## V₄BiAs₆RhO₂₈ in P1
ML-r2SCAN meta-GGA results
enthalpy of formation: -1.66 eV atom⁻¹

## (0001)-oriented Ge₂N₂S surface in R-3m
ML-r2SCAN+rVV10 results
VBM depth below vacuum: 6.88 eV

## Al₀.₇₅Ga₀.₂₅As₀.₃₁₂₅P₀.₅₆₂₅Sb₀.₁₂₅/AlGaAs (50% Al) interface grown on GaAs(110)
ML-HSE06 + SOC results
remark: this method failed a lab check
CBO (Al₀.₅Ga₀.₅As relative to Al₀.₇₅Ga₀.₂₅As₀.₃₁₂₅P₀.₅₆₂₅Sb₀.₁₂₅): 0.31 eV

## UO₂(SeO₄) (uranyl selenate) in P2₁/c
ML-r2SCAN meta-GGA results
mh*: 6.5 m_0

## Tl₂Mo₂O₇ in P2₁/c
ML-r2SCAN meta-GGA results
high-frequency relative permittivity: 4.69

## TaSbO₄ in I4₁md
ML-r2SCAN+U results
remark: without LO-TO splitting
highest phonon wavenumber at q = 0 (without LO–TO splitting): 857 cm-1

## MgBeGe2N4 in I-4, (110) surface
ML-r2SCAN meta-GGA results
surface energy γ: 2.05 J/m^2

## Mg2Si2As3P in C2, Ru on Si's site
ML-DD-RSH-CAM results
remark: further charges may be stable
(+/0) charge transition level above the VBM: 0.60 eV